Ba4O6W (R-3c); ML-DFT (r2SCAN); longitudinal sound speed: 4.37 km/s
BaCa2Si3 (P4/mmm); ML-DFT (r2SCAN); longitudinal sound speed: 5.38 km/s
BMg(CO3)2 (P-1); ML-DFT (r2SCAN); longitudinal sound speed: 7.97 km/s
Ca3Cr5O20Sr2 (P-1); ML-DFT (r2SCAN); longitudinal sound speed: 5.14 km/s